ML-r²SCAN predicts that TaTi2B2 (tantalum titanium boride) (space group R-3m) has a minimum plasma frequency of 3.78 eV.
ML-r2SCAN shifted to the HSE06 gap gives CdHf(BO3)2 (space group R-3) an Abbe number of 55.8.